Note: every value here is a machine-learned estimate of the named method's result; none was calculated or measured. Some random noise has been added.

Surrogate r2SCAN | a single Hf interstitial at the interface that SiGe(001) forms with Mg (remark: an idealized interface) | segregation energy (final minus initial energy as the dopant leaves the semiconductor interior for the best interface site) | -2.5 eV
Checked the surrogate HSE06 total neutral-cluster binding energy for a vacancy with two C and one P on neighbouring lattice sites in germanium and got 1.9 eV.
In the case of the Hf interstitial held at the dopant-decorated vacancy InV in Ge (remark: all defects neutral), the binding energy of the added interstitial from surrogate HSE06 is 2.86 eV.
For a system consisting of a single In atom replacing Si at the buried interface of HfMo2 (relaxed from COD 1522747)-covered Si(001) (remark: an idealized interface), the surrogate r2SCAN interfacial segregation energy is about -1.5 eV.
For one Li atom in an interstitial position bound to a vacancy with three Se on neighbouring lattice sites in silicon, surrogate HSE06 gives the interstitial binding energy (relative to the existing neutral cluster and a distant neutral interstitial, positive if bound) as 2.2 eV.
Question: For the V_Hf defect immediately neighbouring an interstitial Cu atom in monoclinic HfO2 (remark: all defects neutral), what is the defect-pair binding energy in surrogate HSE06? Answer: about 7.07 eV.
In the surrogate HSE06 description of the nearest-neighbour configuration of one Ti atom in place of a host Ge atom and one Ca atom in place of a host Ge atom in Ge (Fd-3m), the neutral-state binding energy is 1.6 eV.
Going by surrogate HSE06, the defect binding energy (pair and separate parts all uncharged, positive means bound) for an extra Ni atom between lattice sites paired with the Te-on-Sb substitution at nearest-neighbour distance in zinc-blende GaSb should be 0.3 eV.
